Note: every value here is a machine-learned estimate of the named method's result; none was calculated or measured. Some random noise has been added.

Turning to C on P's site next to Mn on Ga's site in zinc-blende GaP (F-43m), the ML-predicted DFT-HSE06 complex binding energy (neutral pair from neutral constituents, positive if bound) amounts to 0.5 eV.
For the work of separation after relaxation for Au (111) on Mo-terminated CuAl2-structured Mo2B (001) with 6.5 atoms/nm² of oxygen between them (remark: this method has passed no lab check, and failed one on pairs that react), the ML-predicted r2SCAN+rVV10 value is 1.13 J/m^2.
When Y$_{\mathrm{Sn}}$–C$_{\mathrm{i}}$ in α-SnO is treated with ML-predicted DFT-HSE06, the binding energy E$_b$ (energy cost of separating the pair) for neutral defects is about 0.4 eV.
Going by ML-predicted DFT-r2SCAN, the interfacial dopant segregation energy for tellurium occupying one Si site located at the SiGe (110)/SrSi boundary (remark: an idealized interface) should be -2.3 eV.
Here the relaxed work of adhesion for Na (110) on TaN (001) (rock salt type) with oxygen at 1.11 monolayer coverage between them (remark: not checked against measurements) is given by ML-predicted DFT-r2SCAN as about 2.7 J/m^2.
The binding energy (positive if they attract) (between neutral defects) that ML-predicted DFT-HSE06 assigns to the Ni interstitial neighboring the Li interstitial in zinc-blende Si0.5Ge0.5 (F-43m, an ordered alloy) is 0.97 eV.
Density functional theory with ML-predicted DFT-r2SCAN puts the dopant segregation energy (best interface site relative to the semiconductor interior, negative if the interface is preferred) for the Pd2Ge/Si (111) heterointerface hosting a substitutional gallium atom (remark: an idealized interface) at -0.9 eV.
The ML-predicted DFT-HSE06 result for the binding energy of the complex for neutral pair from neutral constituents (positive = bound) of the complex formed by interstitial Nb and an As-on-Hf substitution in hafnon (hafnium orthosilicate) is 4.4 eV.
For a single sulfur interstitial placed at the In0.9P0.1O1.6-on-Si (100) interface (remark: an idealized interface; a learned potential made the glass), ML-predicted DFT-r2SCAN gives the segregation energy as about -1.24 eV.
When Pb (001) on Sn-terminated 211 MAX-structured Zr2SnC (0001) with 1.0e15 boron atoms per square centimetre where the two meet (remark: not checked against measurements) is treated with ML-predicted DFT-r2SCAN, the relaxed work of separation (impurity left on the energetically preferred surface) is about 0.8 J/m^2.
System: Si containing one tantalum atom in an interstitial position attached to the vacancy-centred Mg3V cluster (remark: all defects neutral); functional: ML-predicted DFT-HSE06; incremental interstitial binding energy: 2.4 eV.
Within ML-predicted DFT-r2SCAN, the bulk-to-interface segregation energy for one selenium atom in place of a host Si atom sitting between the V3Si (A15) film and the Si (110) surface (remark: an idealized interface) comes to about -1.71 eV.
Entry for an interstitial titanium atom held at the dopant-decorated vacancy P2V in diamond cubic Si (Fd-3m) (remark: all defects neutral): ML-predicted DFT-HSE06 interstitial-to-cluster binding energy = 3.00 eV.
When substitutional sulfur on the Ge site in the interfacial region of Er3Si5 (AlB2 type with ordered vacancies)/Ge (100) (remark: an idealized interface) is treated with ML-predicted DFT-r2SCAN, the interface segregation energy (lowest-energy interface site minus semiconductor bulk site) is -4.2 eV.
Note on the platinum interstitial at the plane of contact between YSi and SiGe (110) (remark: an idealized interface): interfacial dopant segregation energy with ML-predicted DFT-r2SCAN is -2.18 eV.
In ML-predicted DFT-HSE06, the binding energy (positive if they attract) (between neutral defects) associated with an indium dopant on a lanthanum site paired with a bismuth dopant on an oxygen site (In<sub>La</sub>–Bi<sub>O</sub>) in hexagonal lanthanum oxide (P-3m1) is 1.64 eV.
In the ML-predicted DFT-HSE06 description of a hydrogen–tungsten defect pair (H_i–W_Cu) in Cu2 O1 (Pn-3m), the binding energy of the complex (isolated defects minus complex) for neutral defects is 1.76 eV.
